Compound, Symmetry, System, Theory, Ionisation energy [eV]
K7Sc8SbSe18, No. 12, (31-1) surface, ML-r2SCAN+rVV10, 5.0